Q: What does ML-hybrid DFT (HSE06) give for Mg$_3$In$_2$Sn$_6$ [I-43m]?
A: The estimated band gap is 0.00 eV.